Rough figures, taken from calculations and perturbed at random

4H-SiC (space group P63mc), As_Si-C_i pair; approximate HSE06; E(+1/0) − E_VBM: 1.89 eV
m-HfO2, C at an O site next to C in place of one O atom; approximate HSE06 (remark: C_O–C_O(+4) has rearranged away from the named sites; a level of C_O–C_O may be missing); energy lowering upon pairing, C_O(+1) + C_O(+3) → C_O–C_O(+4): 4.46 eV